Estimates for ideal, clean interfaces

1. Ge(100) covered by PbF$_2$(110): ML-r2SCAN+rVV10 ideal work of separation 0.47 J/m^2
2. LiAlSi(110) covered by BaF$_2$(110): ML-r2SCAN+rVV10 ideal work of separation 0.97 J/m^2
3. Tc(0001) covered by W$_2$B(001): ML-r2SCAN+rVV10 ideal work of separation 5.87 J/m^2
4. hexagonal NbN (10-10)/rhombohedral BaSnF6 (01-12) stack: ML-r2SCAN+rVV10 (remark: this method failed a lab check: work of separation) ideal work of separation 0.59 J/m^2
5. Mo$_3$Ge(111) covered by A15 W(100): ML-r2SCAN+rVV10 ideal work of separation 5.52 J/m^2
6. R-3m PtTe(0001) on P-31m SrSb2O6(11-20): ML-r2SCAN+rVV10 (remark: this method failed a lab check: work of separation) ideal work of separation 0.4 J/m^2
7. SrZn$_2$P$_2$(10$\bar{1}$1) covered by Sr$_3$Ti$_2$O$_7$(001): ML-r2SCAN+rVV10 ideal work of separation 1.04 J/m^2
8. Pb$_2$ZrTiO$_6$(100) [perovskite (110)] covered by ZrGe$_2$(021): ML-r2SCAN+rVV10 (remark: this method failed a lab check: work of separation) ideal work of separation 1.06 J/m^2